Estimates from a network trained on simulations for possibly hypothetical materials (not first-principles results).

With ML-r2SCAN+rVV10 with HSE06 band edges, we obtain for Pb-site Tl (TlPb) in PbS (Fm-3m, cubic) (remark: further charges may be stable) a (0/-1) defect level above the top of the valence band of 0.0 eV.
With ML-r2SCAN with HSE06 band edges, we obtain for a Br vacancy (VBr) in SrYO2Br (Cmcm, orthorhombic) (remark: further charges may be stable) a (0/-1) defect level above the top of the valence band of 4.8 eV.
Calculations on O-site P (PO) in ferroelectric orthorhombic HfO2 with ML-r2SCAN with HSE06 band edges (remark: further charges may be stable) yield a (0/-1) defect level above the top of the valence band of 3.1 eV.
With ML-DD-RSH-CAM, we obtain for Al on Sn's site in SnO2 (P42/mnm) (remark: further charges may be stable) a (0/-1) defect level above the top of the valence band of 2.0 eV.
Calculations on a native O interstitial (O_{i}) in monoclinic SrAl2O4 with ML-HSE06 (remark: further charges may be stable) yield a (0/-1) defect level above the top of the valence band of 2.8 eV.
Calculations on Sn-site Ni (NiSn) in RuSn (P2_13, cubic) with ML-HSE06 (remark: further charges may be stable) yield a (0/-1) defect level above the top of the valence band of 0.1 eV.
Calculations on P-site Si (SiP) in CdP2 (Pna2_1, orthorhombic) with ML-r2SCAN with HSE06 band edges (remark: further charges may be stable) yield a (0/-1) defect level above the top of the valence band of 0.7 eV.
Calculations on a S vacancy (VS) in MgCa3S4 (P-43m, cubic) with ML-r2SCAN with HSE06 band edges (remark: further charges may be stable) yield a (0/-1) defect level above the top of the valence band of 4.4 eV.
Calculations on a Sn antisite on the Se site (SnSe) in Sr2SnSe4 (Ama2, orthorhombic) with ML-DD-RSH-CAM (remark: further charges may be stable) yield a (0/-1) defect level above the top of the valence band of 2.5 eV.
Calculations on Zr-site Co (CoZr) in Mg4ZrN4 (P-1, triclinic) with ML-r2SCAN with HSE06 band edges (remark: further charges may be stable) yield a (0/-1) defect level above the top of the valence band of 1.7 eV.
With ML-r2SCAN with HSE06 band edges, we obtain for N on P's site in SrAgP (P63/mmc) (remark: further charges may be stable) a (0/-1) defect level above the top of the valence band of 0.6 eV.
With ML-r2SCAN with HSE06 band edges, we obtain for an O vacancy (VO) in Cs6Sc8O15 (C2/m, monoclinic) (remark: further charges may be stable) a (0/-1) defect level above the top of the valence band of 4.7 eV.
With ML-HSE06, we obtain for As-site Zn (ZnAs) in CoAs3 (Im-3, cubic) (remark: further charges may be stable) a (0/-1) defect level above the top of the valence band of 0.0 eV.
With ML-r2SCAN with HSE06 band edges, we obtain for interstitial Te in In2Te2O5(TeO3)2 (P21/c) (remark: further charges may be stable) a (0/-1) defect level above the top of the valence band of 2.9 eV.
Calculations on an O antisite on the Re site (ORe) in Re2O7 (P-1, triclinic) with ML-HSE06 (remark: further charges may be stable) yield a (0/-1) defect level above the top of the valence band of 2.5 eV.
With ML-HSE06, we obtain for N on O's site in Ba6HoNb3Al2O18 (Fm-3m) (remark: further charges may be stable; 4f levels left out) a (0/-1) defect level above the top of the valence band of 1.7 eV.
With ML-r2SCAN with HSE06 band edges, we obtain for Se-site N (NSe) in CuBeGaSe3 (Cm, monoclinic) (remark: further charges may be stable) a (0/-1) defect level above the top of the valence band of 0.1 eV.
With ML-r2SCAN with HSE06 band edges, we obtain for Nb on Th's site in Rb4ThMo4O16 (C2/c) (remark: further charges may be stable) a (0/-1) defect level above the top of the valence band of 4.4 eV.
With ML-r2SCAN with HSE06 band edges, we obtain for a native N interstitial (N_{i}) in Sn3O3N2 (Cm, monoclinic) (remark: further charges may be stable) a (0/-1) defect level above the top of the valence band of 2.0 eV.
Calculations on an O antisite on the F site (OF) in K5Tm2Si4O13F (P2_1/m, monoclinic) with ML-r2SCAN with HSE06 band edges (remark: further charges may be stable; 4f levels left out) yield a (0/-1) defect level above the top of the valence band of 1.9 eV.
With ML-HSE06, we obtain for N-site C (CN) in Sr7GeN6 (Pbcn, orthorhombic) (remark: further charges may be stable) a (0/-1) defect level above the top of the valence band of 1.4 eV.
Calculations on a Te antisite on the Al site (TeAl) in BaAl4Te7 (Pmn2_1, orthorhombic) with ML-r2SCAN+rVV10 with HSE06 band edges (remark: further charges may be stable) yield a (0/-1) defect level above the top of the valence band of 0.9 eV.
With ML-HSE06, we obtain for Al-site Be (BeAl) in Cu2InAlTe4 (I-42m, tetragonal) (remark: further charges may be stable) a (0/-1) defect level above the top of the valence band of 0.0 eV.
Calculations on Al on C's site in SiC (P63mc) with ML-HSE06 (remark: further charges may be stable) yield a (0/-1) defect level above the top of the valence band of 2.0 eV.